Task: estimate the ML-r2SCAN+rVV10 with HSE06 band edges result for Pm-3m HoHg(110) on I41/amd ScVO4(101) (remark: this method failed a lab check; 4f levels left out).
Answer: electron barrier height 0.26 eV

Q: What does ML-r2SCAN+U give for the (10-10) surface plane of Cs3W2Cl9 in P63/mmc (from the bulk band edges)?
A: The ionization potential (IP) is 5.37 eV.

Task: estimate the ML-r2SCAN meta-GGA result for DyAg2In4 in Cmmm.
Answer: modulus of elasticity in shear 23.3 GPa

Task: estimate the ML-r2SCAN meta-GGA result for Sc2Co2Al in Immm.
Answer: modulus of elasticity in shear 41.3 GPa

Q: What does ML-r2SCAN+rVV10 give for K3Na2SnP3 in Cmce?
A: The effective hole mass is 2.28 m0.

Task: estimate the ML-r2SCAN+rVV10 with HSE06 band edges result for CuZn(110) on BaO(110) (rock salt structure).
Answer: electron barrier height 0.77 eV

Task: estimate the ML-r2SCAN meta-GGA result for the a-ZrO2–crystalline Ta3WC4 interface, with 7 O/nm² at the interface (remark: a learned potential made the glass).
Answer: unrelaxed work of separation 2.80 J/m^2

Q: What does ML-HSE06 hybrid DFT give for Sn2CuTeO6 in I4/mmm?
A: The estimated electronic band gap is 0.58 eV.

Task: estimate the ML-r2SCAN+rVV10 with HSE06 band edges result for P63/mcm Sc5Si3(10-10) on F-43m HfPdSn(110) (remark: this method failed a lab check).
Answer: electron barrier height 0.24 eV

Task: estimate the ML-r2SCAN+rVV10 result for amorphous Hf67Ba33 oxynitride with 14% N (remark: a learned potential made the glass).
Answer: E-modulus 87 GPa

Task: estimate the ML-r2SCAN with HSE06's shift result for amorphous Si85La15 oxide (remark: a learned potential made the glass; this method failed a lab check).
Answer: estimated optical band gap (Tauc) 6.61 eV

Q: What does ML-r2SCAN meta-GGA give for MgZnO2 in R-3m?
A: The static k value is 15.5.

Task: estimate the ML-r2SCAN+rVV10 result for Mn3Zn6Ga2Te11Se in Cc.
Answer: estimated electronic band gap 1.47 eV

Q: What does ML-r2SCAN+rVV10 with HSE06 band edges give for the iron(110)/monolayer tin diselenide junction (remark: this method failed a lab check)?
A: The electron barrier height is 0.38 eV.

Q: What does ML-r2SCAN with HSE06 band edges give for N-terminated diamond(100) contacted by Ta2Ni (remark: this method failed a lab check)?
A: The electron barrier height is 3.44 eV.

Q: What does ML-r2SCAN meta-GGA give for Co4NiIr3 in C2/m?
A: The ħω_p is 4.99 eV.